# A fitted model's guesses

Ir5V3Al3ScZr2 in Amm2, orthorhombic / ML-r²SCAN / maximum local magnetic moment: 1.07 Bohr magnetons
Zn3MnTa6Ba10O29 in P2_1, monoclinic / ML-r2SCAN+U / maximum local magnetic moment: 4.2 Bohr magnetons